Machine-learning estimates, not calculations

- P63/mmc Sr(0001) on Fm-3m HfO2(111): surrogate r2SCAN+rVV10 (remark: this method failed a lab check: work of separation) work of separation 0.96 J/m²
- V(110)/GaN(10−10) (wurtzite type): surrogate r2SCAN+rVV10 (remark: this method failed its lab check) work of separation 3.35 J/m²
- PbF2(110)/SrCl2(110) junction: surrogate r2SCAN+rVV10 work of separation 0.54 J/m²
- Na(110)/Mo5Si3(101) (W5Si3 type): surrogate r2SCAN+rVV10 (remark: this method has passed no lab check, and failed one on pairs that react) work of separation 1.52 J/m²
- Pm-3m BaZrO3(100) on I4/mmm Ba2ZrO4(001): surrogate r2SCAN+rVV10 work of separation 2.73 J/m²
- Na(100)/TiN(100) junction: surrogate r2SCAN+rVV10 work of separation 0.57 J/m²
- Pt(111)/TaO2(110) junction: surrogate r2SCAN+rVV10 work of separation 2.32 J/m²
- SiC(110) (F-43m)/AgLaOS(001) junction: surrogate r2SCAN+rVV10 work of separation 1.65 J/m²
- Cs(111)/SrGeTeO6(11-22) junction: surrogate r2SCAN+rVV10 (remark: this method failed a lab check: work of separation) work of separation 1.71 J/m²
- Mo3Ge(111)/BaTiSi3O9(0001) junction: surrogate r2SCAN+rVV10 (remark: this method failed a lab check: work of separation) work of separation 2.07 J/m²
- NbB2(11-20)/Cu3Al(001) junction: surrogate r2SCAN+rVV10 work of separation 2.95 J/m²
- Cr3Si(110)/BaSrTi2O6(100) [perovskite (110)] junction: surrogate r2SCAN+rVV10 (remark: this method failed a lab check: work of separation) work of separation 2.33 J/m²
- FePt(001)/PtGe2(010) junction: surrogate r2SCAN+rVV10 work of separation 3.28 J/m²
- TiSi2(001) (Cmcm)/Pd2Si(10-10) junction: surrogate r2SCAN+rVV10 work of separation 3.13 J/m²
- Al(100)/SiO2(100) (I-42d) junction: surrogate r2SCAN+rVV10 (remark: this method failed a lab check: work of separation) work of separation 1.86 J/m²
- Pm-3m TbMg(100) on P4/mmm TlAlF4(001): surrogate r2SCAN+rVV10 (remark: this method failed a lab check: work of separation) work of separation 1.53 J/m²
- Pt2Si(100)/Li3TaO4(001) junction: surrogate r2SCAN+rVV10 (remark: this method failed a lab check: work of separation) work of separation 0.91 J/m²
- Ni2Si(101)/PbF2(111) junction: surrogate r2SCAN+rVV10 (remark: this method failed a lab check: work of separation) work of separation 0.98 J/m²
- Cu3Au(111)/Sr-terminated SrZrO3(010) (orthorhombic perovskite type): surrogate r2SCAN+rVV10 (remark: this method failed a lab check: a work of adhesion's change between two substrates) work of separation 0.95 J/m²
- Ti8C5(01-15)/4H SiC(10-10) junction: surrogate r2SCAN+rVV10 (remark: this method failed a lab check: work of separation) work of separation 4.57 J/m²
- I41md NbP(101) on Pnma Sr2Sn(001): surrogate r2SCAN+rVV10 (remark: this method failed a lab check: work of separation) work of separation 1.73 J/m²
- LaRhO3(100)/YScO3(100) junction: surrogate r2SCAN+rVV10 work of separation 3.35 J/m²
- TiB(210)/GdSb(100) junction: surrogate r2SCAN+rVV10 work of separation 2.15 J/m²
- PtSi(011)/SrSe(100) junction: surrogate r2SCAN+rVV10 (remark: this method failed a lab check: work of separation) work of separation 0.81 J/m²